Within ML-r2SCAN+rVV10, a (10-17)-oriented Y6Te14Pb5 surface (R-3m) is found to have a VBM depth below vacuum of 5.17 eV.

Within ML-r2SCAN+rVV10, the (111) surface of CaY2Se4 (P2/m) is found to have a VBM depth below vacuum of 5.44 eV.